Estimates for ideal, clean interfaces

cubic Ta₃Al₂C(100) on a tetragonal Ca₄As₂O(001) substrate by ML-estimated r2SCAN+rVV10 (remark: this method failed a lab check: work of separation) → work of separation 1.6 J/m²
orthorhombic CoAsS(010) on an orthorhombic BaTiO₃(100) substrate by ML-estimated r2SCAN+rVV10 → work of separation 0.7 J/m²
rutile IrO₂(110) on a tetragonal WB(001) substrate by ML-estimated r2SCAN+rVV10 → work of separation 2.9 J/m²
P63/mmc Tc(0001) on Pm-3m TbZn(111) by ML-estimated r2SCAN+rVV10 → work of separation 3.6 J/m²
Ce(111) on WSi-ended W5Si3(110) (W5Si3 structure) by ML-estimated r2SCAN+rVV10 (remark: this method has passed no lab check, and failed one on pairs that react) → work of separation 3.5 J/m²
cubic LaMg₂(110) on a cubic FeNi₃(110) substrate by ML-estimated r2SCAN+rVV10 → work of separation 3.3 J/m²
cubic BAs(110) on a tetragonal ZnSnAs₂(110) substrate by ML-estimated r2SCAN+rVV10 → work of separation 1.1 J/m²
rhombohedral ScAlCO(011̄2) on an orthorhombic AlGaN₂(010) [wurtzite (10-10)] substrate by ML-estimated r2SCAN+rVV10 → work of separation 1.6 J/m²
monoclinic Co₂Al₉(101) on an orthorhombic FeAl₆(001) substrate by ML-estimated r2SCAN+rVV10 → work of separation 2.9 J/m²
tetragonal BaMoO₄(001) on a cubic RuS₂(100) substrate by ML-estimated r2SCAN+rVV10 → work of separation 1.2 J/m²
cubic LaMg(100) on a tetragonal LaCuOS(102) substrate by ML-estimated r2SCAN+rVV10 (remark: this method failed a lab check: work of separation) → work of separation 1.6 J/m²
Pm-3m LaMg(100) on Pm-3m Sr3SnO(100) by ML-estimated r2SCAN+rVV10 → work of separation 1.3 J/m²
orthorhombic BaI₂(001) on a trigonal SrGeTeO₆(0001) substrate by ML-estimated r2SCAN+rVV10 → work of separation 1.2 J/m²
Pm-3m YPt3(111) on Pnma K2SO4(100) by ML-estimated r2SCAN+rVV10 (remark: this method failed a lab check: work of separation) → work of separation 0.9 J/m²
Fm-3m PtIn2(110) on Pa-3 PdSb2(100) by ML-estimated r2SCAN+rVV10 → work of separation 1.4 J/m²
tetragonal CuGaSe₂(110) on a cubic K₂O(110) substrate by ML-estimated r2SCAN+rVV10 → work of separation 1.3 J/m²
Pnma Sr3GeO(010) on C2/c LuNbO4(010) by ML-estimated r2SCAN+rVV10 → work of separation 1.2 J/m²
trigonal Zr₅Te₆(112̄0) on a γ-Sr₂GeSe₄(010) substrate by ML-estimated r2SCAN+rVV10 (remark: this method failed a lab check: work of separation) → work of separation 0.7 J/m²
FeB-type ZrGe(110) on a rhombohedral Ba₂NF(101̄4) substrate by ML-estimated r2SCAN+rVV10 (remark: this method failed a lab check: work of separation) → work of separation 1.4 J/m²
tetragonal NaMgAs(001) on a hexagonal BeO(101̄0) substrate by ML-estimated r2SCAN+rVV10 → work of separation 0.7 J/m²
Pm-3m LaMg(110) on P-3m1 MgAl2C2(10-11) by ML-estimated r2SCAN+rVV10 (remark: this method failed a lab check: work of separation) → work of separation 1.6 J/m²
tetragonal CdAs₂(110) on a tetragonal SnO₂(101) substrate by ML-estimated r2SCAN+rVV10 → work of separation 1 J/m²
tetragonal MnAl(001) on a cubic SrTl(110) substrate by ML-estimated r2SCAN+rVV10 → work of separation 1.8 J/m²
α-Pt₂Si(101) on a hexagonal NbN(101̄0) substrate by ML-estimated r2SCAN+rVV10 → work of separation 1.5 J/m²
P63/mcm Sc5Ge3(10-10) on P63/mcm Zr5Si3(10-11) by ML-estimated r2SCAN+rVV10 → work of separation 3 J/m²
fcc Al(111) on a C49 ZrSi₂(021) substrate by ML-estimated r2SCAN+rVV10 → work of separation 2 J/m²
hexagonal CuS(0001) on a tetragonal Mn₃Ga(001) substrate by ML-estimated r2SCAN+rVV10 → work of separation 3.2 J/m²
tetragonal Zr₉S₂(001) on a B20 PdGa(100) substrate by ML-estimated r2SCAN+rVV10 → work of separation 3.2 J/m²
Pm-3n Cr3Si(100) on Pm-3m NdZn(111) by ML-estimated r2SCAN+rVV10 → work of separation 3.1 J/m²
orthorhombic PdGe(011) on a rhombohedral KErTe₂(112̄0) substrate by ML-estimated r2SCAN+rVV10 (remark: this method failed a lab check: work of separation) → work of separation 0.9 J/m²
hexagonal MgB₂(101̄1) on a MAX-phase Zr₂InN(101̄0) substrate by ML-estimated r2SCAN+rVV10 → work of separation 1.7 J/m²
Pm-3m NdCd(100) on R-3c LaCuO3(01-12) by ML-estimated r2SCAN+rVV10 → work of separation 6.3 J/m²